Estimates from a network trained on simulations for materials that may not exist (not calculations):

ML-r²SCAN with HSE06 band edges predicts that the Cr3Ga/AlGaAs2(001) metal-semiconductor junction (remark: this method failed a lab check) has an n-type Schottky barrier of 0.92 eV. ML-r²SCAN+rVV10 gives Rb4RuO4 in C2/m an electron effective mass of 18.0 m_e.